Estimated by a model fitted to DFT

According to ML-predicted r2SCAN+rVV10, a MgPdF6(01-12)/Ca2PI(0001) junction has an ideal work of separation (W_sep) of 0.5 J/m2.
According to ML-predicted r2SCAN+rVV10, a Ti(10-10)/Rb2PtS2(001) junction (remark: this method failed a lab check: work of separation) has an ideal work of separation (W_sep) of 0.6 J/m2.
At the ML-predicted r2SCAN+rVV10 level, CuZn(110) on Ta2C(01−11) (anti-CdI2 type) (remark: this method has passed no lab check, and failed one on pairs that react) shows a separation work of 3 J/m2.
At the ML-predicted r2SCAN+rVV10 level, an Al(100)/CaBr2(100) junction (remark: this method failed a lab check: work of separation) shows an ideal work of separation (W_sep) of 0.2 J/m2.
According to ML-predicted r2SCAN+rVV10, TiN(001) on PdCoO2(01−12) (delafossite type) (remark: this method has passed no lab check, and failed one on pairs that react) has a separation work of 1.8 J/m2.
At the ML-predicted r2SCAN+rVV10 level, Pb(111) on MoN(10−10) (δ-MoN type) (remark: this method has passed no lab check, and failed one on pairs that react) shows a separation work of 1 J/m2.
According to ML-predicted r2SCAN+rVV10, Fm-3m CoSi2(111) on Pm-3m YZn(111) has an ideal work of separation (W_sep) of 2.9 J/m2.
According to ML-predicted r2SCAN+rVV10, a Pt2Si(112)/YZn(110) junction has an ideal work of separation (W_sep) of 3.3 J/m2.